Rh15Sn4Te in P4/mmm; ML-DFT-r2SCAN; plasma frequency ω<sub>p</sub> 3.18 eV
Rb3Sc9In3Sn8 in Pm; ML-r2SCAN+rVV10; G 19.2 GPa
β-Al0.75Ga1.25O3/β-Al0.5In0.25Ga1.25O3 on β-Al0.25Ga1.75O3(010); an ML model of a dielectric-dependent hybrid+SOC (remark: this method failed a lab check); conduction band lineup (second layer measured from the first layer) -0.58 eV
ScB<sub>2</sub>/InAs(110) contact; ML-DFT-r2SCAN; interfacial energy σ 1.03 J/m2